Formula & Functional & Remark & Hole barrier from the first layer into the second [eV] \\
\hline
In0.1875Ga0.8125As0.5P0.5/Zn0.3125Cd0.625Mg0.0625S on GaSb(001) & ML-HSE06 + spin-orbit coupling & this method failed a lab check & 1.2 \\
Hg₀.₃₁₂₅Zn₀.₆₈₇₅S₀.₃₇₅Te₀.₆₂₅/AlSb heterojunction, (001) orientation, at the in-plane lattice constant of InP & ML-HSE06 + spin-orbit coupling & this method failed a lab check & -0.6 \\
Mg₀.₈₁₂₅Zn₀.₁₈₇₅Se/Al₀.₇₅Ga₀.₂₅P₀.₅₆₂₅Sb₀.₄₃₇₅ heterojunction, (001) orientation, at the in-plane lattice constant of GaP & ML-HSE06 + spin-orbit coupling & this method failed a lab check & -1.8 \\
InP0.8125Sb0.1875/GaAs0.125Sb0.875 on In0.125Ga0.875Sb(001) & ML-HSE06 + spin-orbit coupling & this method failed a lab check & -0.5 \\
Ga₀.₈₇₅Al₀.₁₂₅As/In₀.₆₂₅Ga₀.₃₇₅As₀.₂₅P₀.₇₅ heterojunction, (110) orientation, at the in-plane lattice constant of GaAs & ML-HSE06 + spin-orbit coupling & this method failed a lab check & 0.1 \\
In0.625Ga0.375As/Al0.3125Ga0.6875As on AlAs(110) & ML-HSE06 + spin-orbit coupling & this method failed a lab check & 0.4 \\
In₀.₀₆₂₅Ga₀.₉₃₇₅As₀.₉₃₇₅P₀.₀₆₂₅/GaAs heterojunction, (001) orientation, at the in-plane lattice constant of In₀.₀₆₂₅Al₀.₉₃₇₅As & ML-HSE06 + spin-orbit coupling & this method failed a lab check & 0.0 \\
Ga₀.₅₆₂₅Al₀.₄₃₇₅Sb/Al₀.₃₇₅In₀.₆₂₅As heterojunction, (001) orientation, at the in-plane lattice constant of InP & ML-HSE06 + spin-orbit coupling & this method failed a lab check & 0.9 \\
In0.5625Ga0.4375As0.5625P0.4375/Al0.6875Ga0.3125As0.375Sb0.625 on InP(001) & ML-HSE06 + spin-orbit coupling & this method failed a lab check & -0.4 \\
In₀.₃₁₂₅Ga₀.₆₈₇₅As₀.₈₁₂₅Sb₀.₁₈₇₅/Ga₀.₅In₀.₅P heterojunction, (001) orientation, at the in-plane lattice constant of In₀.₅Al₀.₅As & ML-HSE06 + spin-orbit coupling & this method failed a lab check & 0.5 \\
Ge/Si0.0625Ge0.9375 on Si0.3125Ge0.6875(001) & ML-HSE06 + spin-orbit coupling & this method failed a lab check & 0.1 \\
Ga₀.₁₂₅Al₀.₈₇₅Sb/In₀.₅Al₀.₅As₀.₉₃₇₅Sb₀.₀₆₂₅ heterojunction, (110) orientation, at the in-plane lattice constant of AlAs₀.₃₇₅Sb₀.₆₂₅ & ML-HSE06 + spin-orbit coupling & this method failed a lab check & 0.6 \\